These calculated values have been blurred a little, so none is exact.

The value we adopt for the approximate DFT (r2SCAN) upper-bound migration barrier for 3D percolation of Cl diffusing interstitially in garnet Al5Y3O12 (q = -1) (remark: In r2SCAN a form with the displaced host atom further from the guest, or the host further rearranged, lies up to 0.7 eV below the lowest compact form) is 0.87 eV.
Applied to C migration by the interstitial mechanism in GeO2 (P42/mnm, rutile, charge +4), approximate DFT (r2SCAN) gives the upper-bound migration barrier for 3D percolation as 3.0 eV.
System: Pd diffusing interstitially in wurtzite BeO (q = 0); functional: approximate DFT (r2SCAN); upper-bound migration barrier for 3D percolation: about 1.3 eV.
Approximate DFT (r2SCAN) upper-bound migration barrier for 3D percolation for C diffusing interstitially in C54 TiSi2: about 0.7 eV.
Based on approximate DFT (r2SCAN), the upper bound on the migration barrier in the (0 0 1) plane for Mg diffusing interstitially in ordered crystalline ZnGaInO4 (q = +2) is estimated at about 1.1 eV.
Approximate DFT (r2SCAN) | Si diffusing interstitially in bulk 2H-WSe2 (q = 0) | upper-bound migration barrier for 3D percolation | 1.65 eV
Evaluating the upper bound on the migration barrier in the (1 0 0) plane for Ni migration by the interstitial mechanism in Si2N2O (Cmc21, orthorhombic, charge 0) with approximate DFT (r2SCAN) gives 2.0 eV.
Approximate DFT (r2SCAN) upper-bound migration barrier for 3D percolation for H diffusing interstitially in hcp Ru: 0.6 eV.
For Co migration by the interstitial mechanism in GaN (P63mc, wurtzite, charge +1, unpaired electrons: 2), the approximate DFT (r2SCAN) upper-bound migration barrier for 3D percolation is about 1.5 eV.
Turning to Al diffusing interstitially in tetragonal SnO (q = +3) (remark: The lowest form's or the saddle's largest moves, in the smaller cell and then in HSE06, add up to over 0.8 Å, so HSE06's value is less sure), the approximate DFT (r2SCAN) upper-bound migration barrier for 3D percolation amounts to about 2.6 eV.
Evaluating the upper bound on the migration barrier in the (0 0 1) plane for C diffusing interstitially in β-Ga2O3 (q = +4) with approximate DFT (r2SCAN) gives about 2.31 eV.
When C diffusing interstitially in polar orthorhombic HfO2 (q = -2) is treated with approximate DFT (r2SCAN), the upper-bound migration barrier for 3D percolation is 2.49 eV.
System: Ni migration by the interstitial mechanism in ZrSiO4 (I41/amd, zircon-type, charge 0); functional: approximate DFT (r2SCAN); upper-bound migration barrier for 3D percolation: 2.10 eV.
Approximate DFT (r2SCAN) | Br diffusing interstitially in 4H-SiC (q = -1) | upper-bound migration barrier for 3D percolation | about 2.2 eV
In this work, the upper bound on the migration barrier in the (0 0 1) plane for Cl migration by the vacancy mechanism in Ga2O3 (C2/m, β-phase, on O's site, paired with a vacancy of O, charge +1) at the approximate DFT (r2SCAN) level is 4.72 eV.
The approximate DFT (r2SCAN) result for the upper-bound migration barrier for 3D percolation of Br diffusing interstitially in zircon-type HfSiO4 (q = -1) (remark: In r2SCAN a form with the displaced host atom further from the guest, or the host further rearranged, lies up to 1.1 eV below the lowest compact form) is 1.3 eV.
Next is Ar diffusing interstitially in hexagonal La2O3 (q = 0), where approximate DFT (r2SCAN) puts the upper-bound migration barrier for 3D percolation at 2.1 eV.
